Values estimated by a neural network for materials that may not exist:

| compound | space group | functional | solar absorptance of an opaque sample [%] |
|---|---|---|---|
| Sc2Cu2In | No. 8 | ML-DFT-r2SCAN | 42.0 |
| La5Sb2NSe | No. 123 | ML-r2SCAN+rVV10 | 58.0 |
| BaHf2MgRu4 | No. 1 | ML-DFT-r2SCAN | 45.3 |
| ZrPdCuSn | No. 216 | ML-DFT-r2SCAN | 50.3 |
| Sr6Pd2Ag | No. 162 | ML-DFT-r2SCAN | 38.6 |
| ErCdMn | P-62m | ML-DFT-r2SCAN | 41.3 |
| Y3Ga4Si6 | No. 164 | ML-DFT-r2SCAN | 43.6 |
| CePd3As2 | C2/m | ML-DFT-r2SCAN | 46.7 |
| YRhCu2 | No. 59 | ML-DFT-r2SCAN | 42.1 |
| LaSc2Ag4Mg | No. 166 | ML-DFT-r2SCAN | 36.7 |
| ScMgPd4Sb2 | No. 166 | ML-DFT-r2SCAN | 47.2 |
| La3MgTi | C2/m | ML-DFT-r2SCAN | 32.7 |
| Y2Ru2CP2 | No. 12 | ML-DFT-r2SCAN | 49.5 |
| TaIr2Te6 | C2/m | ML-r2SCAN+rVV10 | 53.8 |
| CaLa3HoIr3 | No. 123 | ML-DFT-r2SCAN | 46.5 |
| Ti3Rh | No. 123 | ML-DFT-r2SCAN | 39.2 |
| Sc2InFe | No. 11 | ML-DFT-r2SCAN | 44.2 |
| Fe6Ga2TeSe3 | No. 12 | ML-r2SCAN+rVV10 | 51.6 |
| MgBiB3Pd2W6 | No. 225 | ML-DFT-r2SCAN | 41.0 |
| CrCo5P | No. 123 | ML-DFT-r2SCAN | 36.2 |
| Pd6AgSb | No. 123 | ML-DFT-r2SCAN | 34.7 |
| Ti3RuAu3Sn2 | No. 189 | ML-DFT-r2SCAN | 45.3 |
| Mg5In | No. 38 | ML-DFT-r2SCAN | 10.8 |
| SnRhSi | No. 62 | ML-DFT-r2SCAN | 43.7 |
| Ti3ZnIn | No. 12 | ML-DFT-r2SCAN | 43.4 |
| TiMoAl2 | P4/mmm | ML-DFT-r2SCAN | 39.4 |
| GeBi6 | No. 10 | ML-DFT-r2SCAN | 19.9 |
| RhIrSe6 | No. 2 | ML-DFT-r2SCAN | 54.0 |
| V6Ga2C | P-62m | ML-DFT-r2SCAN | 41.9 |
| ytterbium(III) selenide | No. 167 | ML-DFT-r2SCAN | 74.7 |
| Nb3As3Ir6Pd5S18 | No. 12 | ML-r2SCAN+rVV10 | 59.4 |
| ZnIr3 | I4/mmm | ML-DFT-r2SCAN | 31.4 |